Within ML-r²SCAN, Ag₂Os₂PtSc₈Sm (C2/m) is found to have a C66 of 38 GPa.

Within ML-r²SCAN, CuNi₃Zr₂ (P-3m1) is found to have an electrical resistivity times electron mean free path (ρ·λ) for transport along the best axis of 14 ×10⁻¹⁶ Ω m².